Surrogate-model predictions

estimated HSE06 gives the Sn_Zr-F_i associate in monoclinic ZrO2 in P2_1/c a binding energy (positive if they attract) (Sn_Zr(-2) + F_i(-1) → Sn_Zr–F_i(-3)) of 0.04 eV.
ML-estimated HSE06 predicts that the Na_B-Cr_i associate in zinc-blende BAs has a binding energy (positive if they attract) (between neutral defects) of 1.88 eV.
ML-predicted HSE06 predicts that Li on Ga's site next to interstitial N in wurtzite GaN in P63mc (remark: shallow levels aren't counted) has a transition level above valence band (0/-1) of 1.58 eV.
estimated HSE06 predicts that Be on Zr's site next to Ti on Hf's site in HfZrO4 in Pc (an ordered alloy) has a binding energy (positive if they attract) (Be_Zr(0) + Ti_Hf(0) → Be_Zr–Ti_Hf(0)) of 0.44 eV.
estimated HSE06 gives the Ta_Al-v_O associate in rhombohedral LaAlO3 (remark: shallow levels aren't counted) a transition level below conduction band (+4/+2) of 2.19 eV.
estimated HSE06 predicts that the I_O-v_O associate in B1 MgO has a binding energy (positive if they attract) (I_O(+1) + v_O(+2) → I_O–v_O(+3)) of 0.25 eV.
ML-predicted HSE06 gives the Ca_In-Ta_In associate in bixbyite In2O3 a binding energy (positive if they attract) (between neutral defects) of 2.98 eV.
ML-estimated HSE06 predicts that the Cr_i-Na_i associate in ferroelectric orthorhombic HfO2 has a binding energy (positive if they attract) (Cr_i(0) + Na_i(+1) → Cr_i–Na_i(+1)) of 0.21 eV.
estimated r2SCAN predicts that Au migration by the vacancy mechanism in Rh in Fm-3m (fcc, on Rh's site, paired with a vacancy of Rh) has a migration barrier of 1.81 eV.
ML-HSE06 predicts that the Si_O-Be_i associate in alpha-quartz SiO2 (remark: shallow levels aren't counted) has a transition level above valence band (+2/+1) of 2.08 eV.
surrogate HSE06 predicts that the B_Sn-In_Sn associate in α-SnO has a binding energy (positive if they attract) (Fermi level at mid-gap) of 0.39 eV.
ML-predicted HSE06 gives N on C's site next to interstitial Cl in C in Fd-3m a binding energy (positive if they attract) (between neutral defects) of 3.5 eV.
surrogate HSE06 predicts that the Li_C-P_C associate in 4H-SiC (remark: shallow levels aren't counted) has a transition level above valence band (+2/+1) of 0.7 eV.
ML-estimated r2SCAN predicts that Hf migration by the vacancy mechanism in ZnS in F-43m (zinc-blende, on Zn's site, paired with a vacancy of Zn, charge 0) has a migration barrier of 1.63 eV.
surrogate r2SCAN predicts that Ga-vacancy-assisted migration of Ga-site Si in zinc-blende GaSb (q=+2) has a migration barrier of 1.88 eV.
ML-estimated HSE06 gives Mn at the Y position adjacent to an Y vacancy in C-type yttria (remark: shallow levels aren't counted) a transition level above valence band (-2/-3) of 2.57 eV.